Surrogate-model predictions

- alpha-Al$_2$O$_3$, chlorine at an interstitial site paired with lithium on the aluminum site: surrogate hybrid DFT (HSE06) (remark: shallow levels aren't counted) charge-state transition level (+2/+1) under the CBM 7.67 eV
- beta-Si$_3$N$_4$, native nitrogen interstitial paired with lutetium on the silicon site: ML-predicted hybrid DFT (HSE06) (remark: shallow levels aren't counted) charge-state transition level (−2/−4) under the CBM 1.35 eV
- α-quartz SiO$_2$ [P3$_2$21, #154], hafnium on the silicon site paired with silver on the silicon site: surrogate hybrid DFT (HSE06) (remark: shallow levels aren't counted) charge-state transition level (+1/0) under the CBM 7.12 eV
- zinc-blende CdTe [F-43m], Br on Te's site next to Cl on Te's site: ML-predicted hybrid DFT (HSE06) (remark: shallow levels aren't counted) charge-state transition level (+2/0) under the CBM 0.1 eV